Calculated results with some random noise added

crystal  symmetry  case  theory  remark  result
HfO2  Pca21  complex of a Sc_Hf substitution and Y replacing a Hf atom  approximate HSE06  the host may rearrange around Sc_Hf–Y_Hf(+1); a lower state of Sc_Hf–Y_Hf(+1) may be missing; the host may rearrange around Sc_Hf–Y_Hf(0)  thermodynamic charge transition level (+1/0) from the valence band 0.73 eV
diamond cubic Si  -  In on Si's site next to a vacancy of Si  approximate HSE06  -  position of the +1/0 level above the VBM 0.61 eV
zircon-type HfSiO4  -  substitutional P on the Si site and substitutional Ti on the Hf site side by side  approximate HSE06  -  ε(+1/0) referenced to the valence band edge 3.62 eV
alpha-Al2O3  R-3c  C_Al-Ca_Al complex  approximate HSE06  the host may rearrange around C_Al–Ca_Al(+2)  thermodynamic charge transition level (+3/+2) from the valence band 0.66 eV
Hf0.5Zr0.5O2 in hafnia's polar orthorhombic form, with Hf and Zr in alternate (001) planes  -  nearest-neighbor pair of a Sc_Hf substitution and C in place of one O atom  approximate HSE06  -  +1/-1 level relative to the VBM 3.45 eV
bixbyite Y2O3  -  vacant O site directly beside one H atom in an interstitial position  approximate HSE06  the atom fills the vacancy  +3/+1 charge-state transition energy above the VBM 1.9 eV